| crystal | space group | theory | remark | result |
|---|---|---|---|---|
| Th2H2I3Br2Cl2 | P-4 | ML-HSE06 hybrid DFT | - | predicted band-gap energy 3.91 eV |
| layered perovskite Ca₃Ti₂O₇ (100)/rhombohedral LiTaO₃ (11-20) | - | ML-r2SCAN+rVV10 | this method failed a lab check | interface separation energy 1.87 J/m² |